Machine-learning estimates, not calculations

Calculations on a film of hexagonal NbAu2(10-10) on TaN(10-11) (P-6m2) with ML-estimated r2SCAN+rVV10 yield a work of separation per unit area of 4.65 J/m^2.
With ML-estimated r2SCAN+rVV10, we obtain for a film of cubic SrPd2(111) on cubic SrHg(111) a work of separation per unit area of 1.97 J/m^2.
Calculations on a film of cubic TmMg(100) on ferroelectric orthorhombic ZrO2(100) with ML-estimated r2SCAN+rVV10 (remark: this method failed a lab check: work of separation) yield a work of separation per unit area of 2.85 J/m^2.
With ML-estimated r2SCAN+rVV10, we obtain for TaN(11−20) (ε-TaN type) with a La(111) overlayer (remark: this method has passed no lab check, and failed one on pairs that react) an interface separation energy of 2.84 J/m^2.
With ML-estimated r2SCAN+rVV10, we obtain for P-3m1 ZrTe2(0001) on R-3m TlBiS2(0001) (remark: this method failed a lab check: work of separation) a work of separation per unit area of 0.3 J/m^2.
With ML-estimated r2SCAN+rVV10, we obtain for a film of orthorhombic V2B3(010) on trigonal La2O3(01-11) (remark: this method failed a lab check: work of separation) a work of separation per unit area of 1.5 J/m^2.
With ML-estimated r2SCAN+rVV10, we obtain for a film of cubic Ir(100) on hexagonal MnAs(10-10) a work of separation per unit area of 3.58 J/m^2.
Calculations on a film of monoclinic Ni3Sn4(001) on fcc Ag(110) with ML-estimated r2SCAN+rVV10 yield a work of separation per unit area of 1.78 J/m^2.
With ML-estimated r2SCAN+rVV10, we obtain for K(110) on TaB(111) (CrB structure) (remark: this method has passed no lab check, and failed one on pairs that react) an interface separation energy of 1.06 J/m^2.
With ML-estimated r2SCAN+rVV10, we obtain for a film of cubic Fe(111) on orthorhombic Ir2Si(001) a work of separation per unit area of 4.07 J/m^2.
Calculations on Pa-3 MgSe2(110) on I4/mmm Ba2ZrO4(110) with ML-estimated r2SCAN+rVV10 yield a work of separation per unit area of 1.1 J/m^2.
Calculations on B-type pentoxide-type Nb2O5(110) with an Ag(001) overlayer with ML-estimated r2SCAN+rVV10 (remark: this method failed a lab check: a work of adhesion's change between two substrates) yield an interface separation energy of 0.78 J/m^2.